Machine-learning estimates, not calculations

A Hf–Be defect pair (Hf_Ce–Beᵢ) in ceria (CeO₂) was studied in surrogate HSE06, where its binding energy (positive if they attract) (Hf_Ce(0) + Be_i(+2) → Hf_Ce–Be_i(+2)) equals 0.54 eV.
Within estimated HSE06, Cl on O's site next to P on Hf's site in HfSiO4 [I41/amd] is found to have a binding energy (positive if they attract) (Cl_O(+1) + P_Hf(-1) → Cl_O–P_Hf(0)) of 1.56 eV.
Within ML-estimated HSE06, a Be–Mg defect pair (BeHf–MgHf) in baddeleyite-type HfO₂ is found to have a binding energy (positive if they attract) (Fermi level at mid-gap) of -0.53 eV.
Within estimated HSE06, Ag on Sn's site next to interstitial Mn in rutile SnO2 [P42/mnm] is found to have a binding energy (positive if they attract) (Fermi level at the conduction band's bottom) of 2.68 eV.
An As–P defect pair (AsIn–PIn) in cubic InP [F4̄3m] was studied in estimated HSE06, where its binding energy (positive if they attract) (between neutral defects) equals 0.57 eV.
A Ga–Nb defect pair (GaB–NbB) in h-BN [P6₃/mmc] was studied in ML-predicted HSE06, where its binding energy (positive if they attract) (Fermi level at mid-gap) equals 0.53 eV.
Within ML-estimated HSE06, a Sn–Sr defect pair (SnSi–SrC) in 4H-SiC is found to have a binding energy (positive if they attract) (Sn_Si(0) + Sr_C(+1) → Sn_Si–Sr_C(+1)) of 0.56 eV.
A C–Ni defect pair (CSe–NiW) in 2H-WSe₂ was studied in estimated HSE06, where its binding energy (positive if they attract) (between neutral defects) equals 0.34 eV.
Within ML-HSE06, an Al–Sr defect pair (AlZr–SrHf) in HfZrO₄ [Pc] (an ordered alloy) is found to have a binding energy (positive if they attract) (Al_Zr(-1) + Sr_Hf(0) → Al_Zr–Sr_Hf(-1)) of 1.31 eV.
Within estimated HSE06, a Se–Y defect pair (SeAs–YB) in c-BAs is found to have a binding energy (positive if they attract) (Se_As(+1) + Y_B(0) → Se_As–Y_B(+1)) of 0.49 eV.
Within ML-estimated HSE06, an Al–Si defect pair (AlCu–SiO) in cuprite Cu₂O is found to have a binding energy (positive if they attract) (Al_Cu(+2) + Si_O(0) → Al_Cu–Si_O(+2)) of 0.1 eV.
Within estimated HSE06, an As–F defect pair (As_O–Fᵢ) in sapphire (Al₂O₃) is found to have a binding energy (positive if they attract) (As_O(+1) + F_i(-1) → As_O–F_i(0)) of 1.72 eV.
Within ML-predicted HSE06, Se on O's site next to interstitial F in α-quartz SiO2 [P3221] is found to have a binding energy (positive if they attract) (Se_O(+1) + F_i(+1) → Se_O–F_i(+2)) of 2.69 eV.
Within surrogate HSE06, a La–P defect pair (LaAl–PN) in wurtzite AlN is found to have a binding energy (positive if they attract) (La_Al(0) + P_N(0) → La_Al–P_N(0)) of -0.18 eV.
Within ML-predicted HSE06, a La–Ga defect pair (La_Ga–Gaᵢ) in monoclinic Ga₂O₃ is found to have a binding energy (positive if they attract) (La_Ga(0) + Ga_i(+1) → La_Ga–Ga_i(+1)) of 0.27 eV.
Within ML-predicted HSE06, a F–O defect pair (F_As–Oᵢ) in cubic GaAs is found to have a binding energy (positive if they attract) (between neutral defects) of 0.98 eV.
Within surrogate HSE06, a Nb–Na defect pair (Nb_W–Naᵢ) in tungstenite (WS₂) [P6₃/mmc] is found to have a binding energy (positive if they attract) (Nb_W(-1) + Na_i(+1) → Nb_W–Na_i(0)) of 0.46 eV.
A C–Sr defect pair (CO–SrBe) in wurtzite BeO was studied in ML-HSE06, where its binding energy (positive if they attract) (between neutral defects) equals 1.64 eV.
A Nb–Fe defect pair (Nb_Cd–Feᵢ) in cubic CdTe was studied in ML-HSE06, where its binding energy (positive if they attract) (Nb_Cd(+1) + Fe_i(+1) → Nb_Cd–Fe_i(+2)) equals -0.17 eV.
Within surrogate HSE06, a Fe–Ge defect pair (FeZn–GeGa) in InGaZnO₄ [P2/m] (an ordered alloy) is found to have a binding energy (positive if they attract) (Fe_Zn(0) + Ge_Ga(+1) → Fe_Zn–Ge_Ga(+1)) of 0.03 eV.
An Ag–Ag defect pair (AgSi–AgSi) in diamond cubic Si was studied in surrogate HSE06, where its binding energy (positive if they attract) (Ag_Si(0) + Ag_Si(+1) → Ag_Si–Ag_Si(+1)) equals 1.63 eV.
Ge on Zn's site next to a vacancy of S in zinc-blende ZnS [F-43m] was studied in ML-estimated HSE06, where its binding energy (positive if they attract) (Ge_Zn(0) + v_S(0) → Ge_Zn–v_S(0)) equals 1.23 eV.
A Mg–Se defect pair (MgMo–SeS) in 2H-MoS₂ was studied in ML-estimated HSE06, where its binding energy (positive if they attract) (between neutral defects) equals 0.31 eV.
A Sr–W defect pair (SrLa–WAl) in rhombohedral perovskite LaAlO₃ was studied in ML-HSE06, where its binding energy (positive if they attract) (Sr_La(-1) + W_Al(0) → Sr_La–W_Al(-1)) equals 0.1 eV.
Within ML-HSE06, a Na–Zr defect pair (NaSi–ZrSi) in beta-Si₃N₄ is found to have a binding energy (positive if they attract) (Na_Si(+1) + Zr_Si(0) → Na_Si–Zr_Si(+1)) of 0.58 eV.
Within ML-HSE06, a Sb–Ta defect pair (SbZr–TaZr) in monoclinic ZrO₂ is found to have a binding energy (positive if they attract) (Sb_Zr(-1) + Ta_Zr(+1) → Sb_Zr–Ta_Zr(0)) of 0.27 eV.
Within estimated HSE06, a C–Hf defect pair (CGa–HfGa) in wurtzite GaN [P6₃mc] is found to have a binding energy (positive if they attract) (Fermi level at the conduction band's bottom) of 0.73 eV.
Ta on Ge's site next to interstitial F in diamond-cubic Ge [Fd-3m] was studied in estimated HSE06, where its binding energy (positive if they attract) (Fermi level at the valence band's top) equals 0.46 eV.
Within ML-estimated HSE06, a defect pair of manganese on a lattice site and germanium on a lattice site in cubic diamond (carbon) is found to have a binding energy (positive if they attract) (Fermi level at mid-gap) of -0.57 eV.
The complex formed by a Na-for-Sc substitution and an interstitial vanadium atom in cubic Sc₂O₃ was studied in ML-HSE06, where its binding energy (positive if they attract) (Na_Sc(-2) + vanadium_i(0) → Na_Sc–vanadium_i(-2)) equals 0.34 eV.
Within ML-estimated HSE06, a Ba–Ti defect pair (BaZn–TiZn) in zinc-blende ZnSe [F4̄3m] is found to have a binding energy (positive if they attract) (Ba_Zn(0) + Ti_Zn(0) → Ba_Zn–Ti_Zn(0)) of 0.12 eV.
Fe on In's site next to Sc on Ga's site in CuAu-I ordered InGaAs2 [P-4m2] (an ordered alloy) was studied in ML-predicted HSE06, where its binding energy (positive if they attract) (Fe_In(0) + Sc_Ga(0) → Fe_In–Sc_Ga(0)) equals 0.08 eV.